Approximate values from a learned model:

Q: What does ML-r2SCAN give for Zn₄CuIr₃ (I4/mmm, tetragonal)?
A: The resistivity times mean free path along best axis is 10.5 ×10⁻¹⁶ Ω m².

Task: estimate the ML-r2SCAN result for Bi₄Ni₁₁ScSb (Ibam, orthorhombic).
Answer: resistivity times mean free path along best axis 14.6 ×10⁻¹⁶ Ω m²

Task: estimate the ML-r2SCAN result for CuGa₁₅Tb₃Ba₅ (I4/mmm, tetragonal).
Answer: resistivity times mean free path along best axis 27.2 ×10⁻¹⁶ Ω m²

Q: What does ML-r2SCAN+rVV10 give for ScY₃La₂Ba₆Se₁₂ (P6₃/mmc, hexagonal)?
A: The resistivity times mean free path along best axis is 28.8 ×10⁻¹⁶ Ω m².

Task: estimate the ML-r2SCAN result for Ga₄AlMgCa₁₂ (P4/mmm, tetragonal).
Answer: resistivity times mean free path along best axis 33.5 ×10⁻¹⁶ Ω m²

Task: estimate the ML-r2SCAN result for SbNbMn (I4mm, tetragonal).
Answer: resistivity times mean free path along best axis 16.8 ×10⁻¹⁶ Ω m²

Q: What does ML-r2SCAN give for Rh₂MgLa₂ (Immm, orthorhombic)?
A: The resistivity times mean free path along best axis is 13.6 ×10⁻¹⁶ Ω m².

Task: estimate the ML-r2SCAN result for ZnPd₅V₄ (P4/mmm, tetragonal).
Answer: resistivity times mean free path along best axis 12.2 ×10⁻¹⁶ Ω m²

Task: estimate the ML-r2SCAN result for Zn₄Ir₂Sr₃ (C2/m, monoclinic).
Answer: resistivity times mean free path along best axis 17.3 ×10⁻¹⁶ Ω m²

Q: What does ML-r2SCAN give for SnNi₂Y (P6₃/mmc, hexagonal)?
A: The resistivity times mean free path along best axis is 10.1 ×10⁻¹⁶ Ω m².

Q: What does ML-r2SCAN give for Au₂Pt₁₀Ni₃In₄Al (R3c, rhombohedral)?
A: The resistivity times mean free path along best axis is 14.5 ×10⁻¹⁶ Ω m².

Task: estimate the ML-r2SCAN result for TiNb₄Si₆SnMo (Amm2, orthorhombic).
Answer: resistivity times mean free path along best axis 21.6 ×10⁻¹⁶ Ω m²